## LaBaAu (P4/nmm)
ML-r2SCAN results
13 component of the elastic stiffness tensor in Voigt notation: 22 GPa